Estimated by a model fitted to DFT

* ZrO$_{2}$ (P4$_{2}$/nmc), migration of the vanadium interstitial, tetragonal, charge state +2: surrogate HSE06 migration barrier 2.64 eV
* SiC (P6$_{3}$mc), vacancy-mediated Co diffusion on the Si sublattice, 4H, charge state -2: ML-estimated r2SCAN migration barrier 3.11 eV